# Estimates from a network trained on simulations for possibly hypothetical materials (not first-principles results)

At the ML-r²SCAN+rVV10 level, a (100) slab of CdGa2S4 (cadmium gallium sulfide) in I-4 (from the bulk band edges) shows a valence band maximum below the vacuum level of 7.4 eV.
According to ML-HSE06 hybrid DFT, a (100) slab of Cd4Zn2Ca3Ba3H24 in P1 (from the bulk band edges) has a valence band maximum below the vacuum level of 5.6 eV.